Crystal & Symmetry & Theory & Energy of formation [eV/atom] \\
\hline
O16PdRh3Sr8 & I-4, No. 82 & ML-DFT-r2SCAN & -2.18 \\
AgBaCa2 & Pnma, No. 62 & ML-DFT-r2SCAN & -0.14 \\
Ag4GeLa2Sb & P-3m1, No. 164 & ML-DFT-r2SCAN & -0.52 \\
VIr & Pmma & ML-DFT-r2SCAN & -0.59 \\
Cu2GeLa2SiTa2 & P4/nmm, No. 129 & ML-DFT-r2SCAN & -0.45 \\
SrIr2Al5 & Immm & ML-DFT-r2SCAN & -0.74 \\
Cu3TaTeSe2S & Cm & ML-DFT-r2SCAN & -0.55 \\
NbTi5Zn2 & I4/mmm, No. 139 & ML-DFT-r2SCAN & -0.08 \\